a-Ge16S73Te11 by ML-r2SCAN (remark: a learned potential made the glass) → zero-frequency dielectric constant 7.18
amorphous Y47Ti44Al9 oxide by ML-r2SCAN (remark: a learned potential made the glass) → zero-frequency dielectric constant 21.4
amorphous Si79Ca21 oxynitride with 25% N by ML-r2SCAN (remark: a learned potential made the glass) → zero-frequency dielectric constant 7.13
a-Ge40S18Se24Te18 by ML-r2SCAN (remark: a learned potential made the glass) → zero-frequency dielectric constant 14.7
a-Si0.83Ga0.13Zn0.04O1.895 by ML-r2SCAN (remark: a learned potential made the glass) → zero-frequency dielectric constant 4.46
amorphous Al2O3/Na2O-doped SiO2 (12.3 mol% Al2O3 and 4.7 mol% Na2O) by ML-r2SCAN (remark: a learned potential made the glass) → zero-frequency dielectric constant 4.71
a-As50Ge14Se36 by ML-r2SCAN (remark: a learned potential made the glass) → zero-frequency dielectric constant 12.1
amorphous Ca48Hf28Si24 oxide by ML-r2SCAN (remark: a learned potential made the glass) → zero-frequency dielectric constant 12.3